ML estimates for materials that may not exist (not calculations):

ML-r2SCAN with HSE06 band edges gives a N-on-P substitution in CaIn2P2 (P6_3/mmc, hexagonal) (remark: further charges may be stable) a (0/−1) CTL below the CBM of 0.10 eV.
ML-r2SCAN with HSE06 band edges predicts that a Cl-site vacancy in ZnCl2 (Pnma, orthorhombic) (remark: further charges may be stable) has a (0/−1) CTL below the CBM of 1.70 eV.
ML-r2SCAN with HSE06 band edges predicts that a F-on-Se substitution in PbW17Se36 (P-6m2, hexagonal) (remark: further charges may be stable) has a (0/−1) CTL below the CBM of 0.01 eV.
ML-HSE06 predicts that a Li-on-Be substitution in ZnBeGe2N4 (I-4, tetragonal) (remark: further charges may be stable) has a (0/−1) CTL below the CBM of 3.38 eV.
ML-DD-RSH-CAM predicts that the Si self-interstitial in Y4SiO8 (C2/m, monoclinic) (remark: further charges may be stable) has a (0/−1) CTL below the CBM of 1.87 eV.
ML-r2SCAN with HSE06 band edges predicts that a Hg-site vacancy in ordered Hg0.5Mg0.5Se (I-42d, tetragonal) (remark: further charges may be stable) has a (0/−1) CTL below the CBM of 0.92 eV.
ML-r2SCAN with HSE06 band edges predicts that a Fe-on-Si substitution in BeZnSi2P4 (I-4, tetragonal) (remark: further charges may be stable) has a (0/−1) CTL below the CBM of 1.36 eV.
ML-HSE06 predicts that a S-on-N substitution in Li8N2Se (I4_1md, tetragonal) (remark: further charges may be stable) has a (0/−1) CTL below the CBM of 0.01 eV.
ML-r2SCAN+rVV10 with HSE06 band edges predicts that Mn on In's site in CdInSbTe (R3m) (remark: further charges may be stable) has a (0/−1) CTL below the CBM of 0.72 eV.
ML-r2SCAN with HSE06 band edges gives a Mg-on-Y substitution in YVO4 (Cmcm, orthorhombic) (remark: further charges may be stable) a (0/−1) CTL below the CBM of 3.91 eV.
ML-r2SCAN+rVV10 with HSE06 band edges predicts that a Hg-site vacancy in Ag2HgSnTe2Se2 (C2, monoclinic) (remark: further charges may be stable) has a (0/−1) CTL below the CBM of 0.35 eV.
ML-r2SCAN+rVV10 with HSE06 band edges predicts that antisite S on the Cd sublattice in CdS (F-43m, cubic) (remark: further charges may be stable) has a (0/−1) CTL below the CBM of 0.41 eV.
ML-HSE06 predicts that a C-on-S substitution in Cu2BeIn2S5 (Cm, monoclinic) (remark: further charges may be stable) has a (0/−1) CTL below the CBM of 1.04 eV.
ML-HSE06 predicts that a Si-on-As substitution in B6As (R-3m, rhombohedral) (remark: further charges may be stable) has a (0/−1) CTL below the CBM of 2.73 eV.
ML-r2SCAN with HSE06 band edges predicts that Ce on Ge's site in K4Ge3O8 (P21/c) (remark: further charges may be stable) has a (0/−1) CTL below the CBM of 0.55 eV.
ML-HSE06 predicts that a Mg-on-Al substitution in ordered Ga0.875Al0.125As (F-43m, cubic) (remark: further charges may be stable) has a (0/−1) CTL below the CBM of 1.46 eV.
ML-HSE06 predicts that a C-site vacancy in C4H7BrN2Na2O4S (Imma, orthorhombic) (remark: further charges may be stable) has a (0/−1) CTL below the CBM of 1.96 eV.
ML-r2SCAN with HSE06 band edges predicts that N on O's site in CaSb2O4 (I41/a) (remark: further charges may be stable) has a (0/−1) CTL below the CBM of 2.47 eV.
ML-DD-RSH-CAM predicts that a Si-on-As substitution in GaAs (F-43m, cubic) (remark: further charges may be stable) has a (0/−1) CTL below the CBM of 1.36 eV.
ML-HSE06 gives C vacancy in ZnAl2C3 (Cc) (remark: further charges may be stable) a (0/−1) CTL below the CBM of 0.56 eV.
ML-r2SCAN with HSE06 band edges gives Fe on Ga's site in GaAlP2 (P-4m2) (remark: further charges may be stable) a (0/−1) CTL below the CBM of 1.24 eV.
ML-HSE06 predicts that Al vacancy in BiAlO3 (R3c) (remark: further charges may be stable) has a (0/−1) CTL below the CBM of 3.17 eV.
ML-r2SCAN+rVV10 with HSE06 band edges predicts that Co on Zn's site in CdZnSe2 (Pmn21) (remark: further charges may be stable) has a (0/−1) CTL below the CBM of 0.01 eV.
ML-r2SCAN with HSE06 band edges predicts that a Ca-site vacancy in Ca3GeO (Imma, orthorhombic) (remark: further charges may be stable) has a (0/−1) CTL below the CBM of 0.65 eV.